Properties predicted by machine learning for known or invented materials.

ML-r2SCAN meta-GGA predicts that amorphous B63N14Ti17Ni6 (remark: a learned potential made the glass) has a material density of 4.84 g cm⁻³.
ML-r2SCAN+rVV10 predicts that glassy Sc0.53Sn0.38Al0.09O1.69 (remark: a learned potential made the glass) has a material density of 4.98 g cm⁻³.
ML-r2SCAN+rVV10 predicts that glassy Mg38Si31Te31 (remark: a learned potential made the glass) has a material density of 3.59 g cm⁻³.
ML-r2SCAN+rVV10 gives amorphous Co61La39 oxide (remark: a learned potential made the glass) a material density of 6.04 g cm⁻³.
ML-r2SCAN+rVV10 gives glassy Zr0.52Hf0.26Pb0.22O1.78 (remark: a learned potential made the glass) a material density of 7.16 g cm⁻³.
ML-r2SCAN+rVV10 gives glassy Al0.57Mg0.43O1.285 (remark: a learned potential made the glass) a material density of 3.02 g cm⁻³.
ML-r2SCAN+rVV10 predicts that glassy Ga67S12Se16Te5 (remark: a learned potential made the glass) has a material density of 4.97 g cm⁻³.
ML-r2SCAN+rVV10 gives glassy Ge0.58Ti0.22Zr0.13La0.07O1.965 (remark: a learned potential made the glass) a material density of 4.35 g cm⁻³.